Estimates from a network trained on simulations for materials that may not exist (not simulated directly).

Calculations on the Ti2AlN(0001)/Bi2Te3(0001) contact with ML-r²SCAN+rVV10 with HSE06 band edges (remark: this method failed a lab check) yield a Schottky barrier Φ_n of -0.68 eV. With ML-r²SCAN+rVV10 with HSE06 band edges, we obtain for CaCl2(100) on Zn3P2(100) a band offset VBM(CaCl2) − VBM(Zn3P2) of -3.70 eV. With ML-r²SCAN with HSE06 band edges, we obtain for the O-terminated diamond(100)/ZrIr3 interface (remark: this method failed a lab check) a Schottky barrier Φ_n of 3.51 eV. With ML-r²SCAN, we obtain for In3Mn8SiAs3N (P6_3/mmc) an ω_p of 2.31 eV. With ML-r²SCAN with HSE06 band edges, we obtain for Sr replacing Rb in Ba2Rb4SiSbP3 (P-1) (remark: further charges may be stable) a (−/0) thermodynamic transition level above the valence band edge of 1.38 eV. With ML-r²SCAN+rVV10, we obtain for NiSeON3H2 (P-1) a compression modulus of 33.7 GPa. Calculations on the Au2MoHfN4 (10-10) surface (P6_3/mmc) with ML-r²SCAN yield a work function φ of 5.19 eV. Calculations on the MgB4O7 (021) surface (Cc) (from the bulk band edges) with ML-r²SCAN yield an IP of 8.04 eV. With ML-HSE, we obtain for Ge2MnSe4 (C2/m) an estimated band gap of 0.47 eV. Calculations on the (100) surface of La2CoTiAsN3 (P4/nmm) with ML-RPBE yield a RPBE adsorption energy of H of -0.60 eV. With ML-r²SCAN, we obtain for a GaW/amorphous SiO2 gate stack (remark: a learned potential made the glass; this method failed a lab check) an effective metal work function of 4.32 eV. Calculations on β-AlIn0.5Ga0.5O3/β-Al1.5Ga0.5O3 on β-Ga2O3(010) with an ML model of a dielectric-dependent hybrid+SOC (remark: this method failed a lab check) yield a band offset CBM(β-Al1.5Ga0.5O3) − CBM(β-AlIn0.5Ga0.5O3) of 1.44 eV.